# Properties predicted by machine learning for known or invented materials

ML-HSE06 run on RbBaF3 (space group Pm-3m) finished: electronic permittivity = 1.96
ML-r2SCAN with HSE06 band edges run on β-Ga2O3 (001) contacted by RhIn (remark: this method failed a lab check) finished: electron barrier = 0.95 eV
ML-r2SCAN run on Tl2GeTa2WO11 (space group P2) finished: bulk modulus = 102 GPa
ML-r2SCAN run on La2ScCu2Sn2Ir (space group I-42m), (102) surface finished: work function = 3.30 eV
ML-HSE06 run on MnAs2O4 (space group P42/mbc) finished: predicted band gap = 3.41 eV
ML-r2SCAN+rVV10 run on a-B25.6Ga11.6Al2.8O60 (remark: a learned potential made the glass) finished: density = 2.89 g/cm³
ML-r2SCAN run on Pd9Cu2Au (space group P4/mmm) finished: mean linear thermal expansion at 300 K = 12.9 ppm/K
ML-HSE06 run on Mg2CuInS4 (space group I-42m) finished: predicted band gap = 2.38 eV